# A fitted model's guesses for known or invented materials

Calculations on K_i in triclinic Ca4P6O19 (P-1) (at the defect's most favorable μ limit) with ML-r²SCAN with HSE06 band edges (remark: further charges may be stable) yield a defect formation energy E^f for a mid-gap Fermi level of 1.78 eV.

With ML-r²SCAN with HSE06 band edges, we obtain for V_Zn in monoclinic HfZn4N4 (C2/c) (at the defect's most favorable μ limit) (remark: further charges may be stable) a defect formation energy E^f for a mid-gap Fermi level of 2.93 eV.

With ML-r²SCAN with HSE06 band edges, we obtain for Li_Zn in orthorhombic Zn2AlNaS7 (Amm2) (at the defect's most favorable μ limit) (remark: further charges may be stable) a defect formation energy E^f for a mid-gap Fermi level of -0.23 eV.

With an ML model of the study of a defect (r²SCAN, against HSE06's band edges), we obtain for Zn_i in triclinic FeGeSi30 (P1) (remark: further charges may be stable) an E_form (mid-gap Fermi level, growth conditions favoring the defect) of 1.72 eV.

With ML-r²SCAN with HSE06 band edges, we obtain for Sr on Ga's site in Ga2O3 (C2/m) (in the growth that favours it most) (remark: further charges may be stable) a defect formation energy E^f for a mid-gap Fermi level of 2.98 eV.

Calculations on H_i in rhombohedral Pr4Si3S12 (R3c) (at the defect's most favorable μ limit) with ML-r²SCAN+rVV10 with HSE06 band edges (remark: further charges may be stable) yield a defect formation energy E^f for a mid-gap Fermi level of 1.35 eV.

Calculations on V_S in tetragonal Ga2SiS (I-42d) (at the defect's most favorable μ limit) with ML-r²SCAN with HSE06 band edges (remark: further charges may be stable) yield a defect formation energy E^f for a mid-gap Fermi level of 1.97 eV.

With an ML model of the study of a defect (r²SCAN+rVV10, against HSE06's band edges), we obtain for V_Zn in trigonal Zn2BaAs2 (P-3m1) (remark: further charges may be stable) an E_form (mid-gap Fermi level, growth conditions favoring the defect) of 0.52 eV.